Approximate values: calculated results with some random noise added.

If approximate r2SCAN is used for a pair made of a vacant P site and a N-on-P substitution in zinc-blende InP (F-43m), the resulting metastable (0/-) level relative to the valence band maximum is about 0.5 eV.
Applied to TiB2(10-11) (P6/mmm) on top of CdSnP2(110) (I-42d) (remark: this method failed a lab check: a barrier's change between two metals on one substrate), approximate r²SCAN+rVV10 with HSE06 band edges gives the n-type Schottky barrier height as 0.5 eV.
For a system consisting of N on O's site next to Sb on Sn's site in rutile SnO2 (P42/mnm), the approximate HSE06 pair binding energy (positive = bound) for neutral pair from neutral constituents is 0.53 eV.
When a pair made of a N-on-O substitution and a La-on-Zr substitution in ZrSiO4 (I41/amd) (remark: La_Zr–N_O(+3) may not be converged; the host may rearrange around La_Zr–N_O(+3)) is treated with approximate HSE06, the metastable (3+/2+) level's depth below the conduction band minimum is 5.20 eV.
Property: 3D migration energy barrier E_m; system: Cl migration by the interstitial mechanism in CdTe (F-43m, zinc-blende, charge -1); approximate r2SCAN value: 0.88 eV.
If you need the ΔE_seg per defect for a Σ5(210) grain boundary in Cu with S in hole 3 and C for its tight atom, in a 2-fold cell, approximate r2SCAN gives about -0.49 eV.
The approximate HSE06 data give the migration energy in the (0 0 1) plane for Ca interstitial migration in bulk 2H-WSe2 (P63/mmc, +2 charge state) (remark: r2SCAN's barrier changed by -0.26 eV from the smaller supercell to the larger, so it may not be converged in the cell's size) as 1.85 eV.
The short answer is that the approximate r2SCAN ΔE_seg per defect for a Σ11(113) grain boundary in Mo with S in hole 3 and its roomy atom taken out is about -0.6 eV.
The predicted ΔE_seg per defect for the Si-doped Ir Σ3(111) GB (open and compact sites both substituted, 2-fold cell), using approximate LDA (Quantum ESPRESSO, on a learned potential's structure), is -1.01 eV.
For a system consisting of ScAuSn(110) (F-43m)/RbNdSe2(10-14) (R-3m) (remark: 4f levels left out), the approximate r²SCAN+rVV10 with HSE06 band edges conduction band discontinuity ΔE_c (positive if higher in the film) is 0.2 eV.
For S in place of Ge or Si at the interface of Si0.5Ge0.5 on Ge(001) (1.55×10¹⁴ per cm²) (remark: the alloy is an ordered stand-in), approximate r2SCAN gives the E(Ge site, bulk Si0.5Ge0.5) − E(main interface site) as about 0.01 eV.
The (+/-) level relative to the valence band maximum for Ca on Ga's site next to Ca on Ga's site in wurtzite GaN (P63mc) (remark: the host may rearrange around Ca_Ga–Ca_Ga(+1)), according to approximate r2SCAN, is about 0.08 eV.
